Calculated results with some random noise added

## ferroelectric orthorhombic hafnium(IV) oxide, substitutional fluorine impurity at the oxygen site paired with a substitutional nitrogen impurity at the oxygen site
approximate hybrid DFT (HSE06) results
remark: the host may rearrange around F_O–N_O(+6); F_O–N_O(+6) may not be converged; F_O–N_O(+5) may not be converged
(+6/+5) transition level above the valence band: 0.62 eV